At the ML-DFT-r2SCAN level, V15Sn8Sb2Se12 (space group R3) (remark: without LO-TO splitting) shows an ω_max(Γ) of 285 1/cm.